Surrogate-model predictions

Calculations on NaCl-type ThGe(100) covered by hexagonal titanium monoselenide (10-10) with surrogate r²SCAN+rVV10 yield an ideal work of separation of 1 J m⁻².
With surrogate r²SCAN+rVV10, we obtain for cubic indium arsenide (110) covered by cubic hafnium nitride (100) (remark: this method failed a lab check: work of separation) an ideal work of separation of 1.4 J m⁻².
With surrogate r²SCAN+rVV10, we obtain for P63/m Nb3Se4(10-10) on Fm-3m Rb2PtCl6(110) (remark: this method failed a lab check: work of separation) an ideal work of separation of 1 J m⁻².
Calculations on cubic rubidium auride (110) covered by tetragonal Ti5Se4(100) with surrogate r²SCAN+rVV10 (remark: this method failed a lab check: work of separation) yield an ideal work of separation of 0.6 J m⁻².
With surrogate r²SCAN+rVV10, we obtain for cubic xenon(110) covered by rhombohedral KSmS2(10-14) an ideal work of separation of 0.1 J m⁻².
With surrogate r²SCAN+rVV10, we obtain for cubic TmMg(110) covered by tetragonal dimolybdenum boride (001) an ideal work of separation of 3.5 J m⁻².
Calculations on fcc cobalt(111) covered by cubic NiMnSb(100) with surrogate r²SCAN+rVV10 yield an ideal work of separation of 3.6 J m⁻².
Calculations on Mn5Si3-type Y5Si3(0001) covered by hexagonal vanadium aluminum carbide (0001) with surrogate r²SCAN+rVV10 yield an ideal work of separation of 3.5 J m⁻².
With surrogate r²SCAN+rVV10, we obtain for Im-3m Na(100) on Fm-3m Ag(110) an ideal work of separation of 1.3 J m⁻².
Calculations on C2/c Bi2Se3O10(100) on Pbam Bi2Al4O9(001) with surrogate r²SCAN+rVV10 yield an ideal work of separation of 0.5 J m⁻².
Calculations on monoclinic yttrium disilicate (010) covered by zinc-blende aluminum antimonide (110) with surrogate r²SCAN+rVV10 yield an ideal work of separation of 0.4 J m⁻².
With surrogate r²SCAN+rVV10, we obtain for monoclinic PbTi3O7(001) covered by tetragonal MnGa(001) (remark: this method failed a lab check: work of separation) an ideal work of separation of 2 J m⁻².